Estimated by a model fitted to DFT

| compound | theory | remark | work of separation per unit area [J m-2] |
|---|---|---|---|
| cubic zirconium oxysulfide (100) with an orthorhombic ruthenium diphosphide (101) overlayer | ML-r2SCAN+rVV10 | - | 2 |
| cubic V3Ge (100) with an orthorhombic diniobium carbide (100) overlayer | ML-r2SCAN+rVV10 | - | 5 |
| orthorhombic barium hydride (100) with an orthorhombic platinum digermanide (110) overlayer | ML-r2SCAN+rVV10 | this method failed a lab check: work of separation | 1 |
| rhombohedral NaInSe2 (01-12) with a cubic TiIr3 (110) overlayer | ML-r2SCAN+rVV10 | this method failed a lab check: work of separation | 2.2 |